These calculated values have been blurred a little, so none is exact

Formula & Case & Functional & Remark & Result \\
\hline
sapphire (Al2O3) & C on O's site next to interstitial H & approximate HSE06 & - & E(+1/0) − E_VBM 2.68 eV \\
m-HfO2 & nearest-neighbour pair of Si on the Hf sublattice and Ca occupying one Hf site & approximate HSE06 & the host may rearrange around Ca_Hf–Si_Hf(0) & 0/-2 ionization level above the VBM 1.22 eV \\